Machine-learning estimates, not calculations

TiO2 (space group P42/mnm), F migration by the interstitial mechanism, rutile, charge -1 by ML-DFT-HSE06 => migration barrier 0.57 eV
HfO2 (space group Pca21), W on Hf's site next to interstitial H by ML-DFT-HSE06 => Eb (> 0 is attractive) for W_Hf• + H_i′ ⇌ (W_Hf-H_i)× 1.01 eV